These calculated values have been blurred a little, so none is exact.

The approximate r2SCAN number for the upper limit of the migration energy for three-dimensional diffusion of interstitial bromine diffusion in wurtzite GaN (1+ charge state) (remark: In r2SCAN a form with the displaced host atom further from the guest, or the host further rearranged, lies up to 0.2 eV below the lowest compact form) is about 0.8 eV.
For the upper limit of the migration energy for three-dimensional diffusion of interstitial fluorine diffusion in monoclinic HfO$_2$ (1- charge state), approximate r2SCAN yields 2.33 eV.
If you need the upper limit of the migration energy for three-dimensional diffusion for interstitial manganese diffusion in rhombohedral YOF (3+ charge state, unpaired electrons: 4) (remark: r2SCAN's barrier changed by +0.32 eV from the smaller supercell to the larger, so it may not be converged in the cell's size; In r2SCAN a form with the displaced host atom further from the guest, or the host further rearranged, lies up to 0.4 eV below the lowest compact form; In r2SCAN the search met a form with two or more host atoms on other elements' sites, 2.9 eV under the path's top; The r2SCAN search in 96 sites also met a path whose top is at only about 2.0 eV; The lowest form's or the saddle's largest moves, in the smaller cell and then in HSE06, add up to over 0.8 Å, so HSE06's value is less sure), approximate r2SCAN gives 4.62 eV.
Our approximate r2SCAN estimate of the upper limit of the migration energy for three-dimensional diffusion for interstitial tantalum diffusion in rutile TiO$_2$ (5+ charge state) (remark: r2SCAN's barrier changed by -0.34 eV from the smaller supercell to the larger, so it may not be converged in the cell's size; In r2SCAN another form that isn't compact lies up to 0.2 eV below the one that the barrier counts from) is about 1.5 eV.
Evaluating the upper limit of the migration energy for three-dimensional diffusion for interstitial hydrogen diffusion in hcp Ru with approximate r2SCAN gives 0.51 eV.
Estimated upper limit of the migration energy for three-dimensional diffusion for interstitial nickel diffusion in wurtzite BeO (neutral charge state) (approximate r2SCAN): about 0.96 eV.
Approximate r2SCAN upper limit of the migration energy for three-dimensional diffusion for interstitial carbon diffusion in θ-Al$_2$O$_3$ (2- charge state): 3.76 eV.
In the case of oxygen-vacancy-assisted migration of oxygen-site chlorine in β-Ga$_2$O$_3$ (1+ charge state), the E$_m$ in the (0 0 1) plane (upper bound) from approximate r2SCAN is 4.46 eV.
The approximate r2SCAN number for the upper limit of the migration energy for three-dimensional diffusion of interstitial indium diffusion in monoclinic ZrO$_2$ (3+ charge state) is 2.3 eV.
With approximate r2SCAN, the upper limit of the migration energy for three-dimensional diffusion for interstitial germanium diffusion in rhombohedral AlLaO$_3$ (4+ charge state) is about 1.54 eV.
